{"compound": "Na3(TeO3)(OH)", "space_group": "P21/m", "method": "ML-r2SCAN+rVV10", "vibrational free energy (1000 K) [meV/atom]": -242}
{"compound": "GeTe₂ (germanium ditelluride)", "space_group": "P2₁/c", "method": "ML-r2SCAN+rVV10", "vibrational free energy (1000 K) [meV/atom]": -522}
{"compound": "Ge₃H₈O₄Zr", "space_group": "Pbcn", "method": "ML-r²SCAN", "vibrational free energy (1000 K) [meV/atom]": -76}
{"compound": "Be₃MnTe₄", "space_group": "Cm", "method": "ML-r²SCAN", "vibrational free energy (1000 K) [meV/atom]": -352}
{"compound": "Hf₂O₁₂RbV₃", "space_group": "R3̄c", "method": "ML-r²SCAN", "vibrational free energy (1000 K) [meV/atom]": -247}
{"compound": "C₆H₈KF₅Se₂", "space_group": "C2/c", "method": "ML-r2SCAN+rVV10", "vibrational free energy (1000 K) [meV/atom]": -58}
{"compound": "ordered LaIn₀.₄Ga₀.₆Ni₂Se₂.₄S₁.₆", "space_group": "P1", "method": "ML-r2SCAN+rVV10", "vibrational free energy (1000 K) [meV/atom]": -405}
{"compound": "SnSeS", "space_group": "C2/m", "method": "ML-r2SCAN+rVV10", "vibrational free energy (1000 K) [meV/atom]": -397}